Output of a DFT surrogate for known or invented materials.

ML-DFT-r2SCAN gives Mn3W4 (P6/mmm) an estimated energy gap of 0.0 eV.